ML estimates (not simulated directly):

Compound & Symmetry & Theory & Lowest plasmon [eV] \\
\hline
Y3Pt2Ag2N3 & I4/mmm & ML-r2SCAN & 12 \\